Q: What does ML-r2SCAN+rVV10 give for the HfPdSn(110)/CaF₂(110) interface (remark: this method failed a lab check)?
A: The work of separation is 1.05 J/m².

Task: estimate the ML-r2SCAN+rVV10 result for Pmmn Ag3Sn(001) on I4/mcm BaTe2(112) (remark: this method failed a lab check).
Answer: work of separation 0.78 J/m²

Q: What does ML-r2SCAN+rVV10 give for the Pt(111)/MnPd(001) interface (remark: this method failed a lab check)?
A: The work of separation is 4.59 J/m².

Task: estimate the ML-r2SCAN+rVV10 result for the BaS(100)/TiSi₂(010) [Cmcm] interface (remark: this method failed a lab check).
Answer: work of separation 1.01 J/m²

Task: estimate the ML-r2SCAN+rVV10 result for P-4m2 InGaSb2(100) [zincblende (110)] on R-3m Ba3P2O8(01-15) (remark: this method failed a lab check).
Answer: work of separation 0.53 J/m²

Q: What does ML-r2SCAN+rVV10 give for the ErMg(110)/PdS₂(001) interface (remark: this method failed a lab check)?
A: The work of separation is 2.73 J/m².

Task: estimate the ML-r2SCAN+rVV10 result for the HfN(100)/Cu₃NbSe₄(110) interface (remark: this method failed a lab check).
Answer: work of separation 1.34 J/m²

Q: What does ML-r2SCAN+rVV10 give for the NdZn(110)/Si(100) interface, fit 2 (remark: this method failed a lab check)?
A: The work of separation is 2.48 J/m².

Task: estimate the ML-r2SCAN+rVV10 result for the K₂S(111)/TiO₂(110) [P4₂/mnm] interface (remark: this method failed a lab check).
Answer: work of separation 0.43 J/m²

Q: What does ML-r2SCAN+rVV10 give for the Ba₄As₂O(001)/AlN(112̄0) interface, fit 3 (remark: this method failed a lab check)?
A: The work of separation is 0.95 J/m².

Task: estimate the ML-r2SCAN+rVV10 result for the Sr(101̄1)/Ge₂As₂Te₅(0001) interface (remark: this method failed a lab check).
Answer: work of separation 1.59 J/m²

Task: estimate the ML-r2SCAN+rVV10 result for I-42m Zr3GeO8(101) on P42/mnm NiF2(100) (remark: this method failed a lab check).
Answer: work of separation 1.30 J/m²

Task: estimate the ML-r2SCAN+rVV10 result for Pm-3m LaZn(110) on Fd-3m Si(110) (remark: this method failed a lab check).
Answer: work of separation 2.68 J/m²

Q: What does ML-r2SCAN+rVV10 give for Pnma Sb2Se3(100) on P42/ncm AuBr(001) (remark: this method failed a lab check)?
A: The work of separation is 0.19 J/m².

Task: estimate the ML-r2SCAN+rVV10 result for the K₃OI(100)/Ta₂O₅(100) interface (remark: this method failed a lab check).
Answer: work of separation 1.85 J/m²

Q: What does ML-r2SCAN+rVV10 give for the TiRu(110)/rhombohedral Al₂O₃(011̄2) interface (remark: this method failed a lab check)?
A: The work of separation is 2.03 J/m².